Rh<sub>2</sub>Ga<sub>3</sub>Zn<sub>8</sub>La<sub>7</sub> in #14; ML-r2SCAN meta-GGA; λ × ρ<sub>0</sub> 27.7 ×10⁻¹⁶ Ω m²
ZnIrPdPt in #123; ML-r2SCAN meta-GGA; λ × ρ<sub>0</sub> 8.3 ×10⁻¹⁶ Ω m²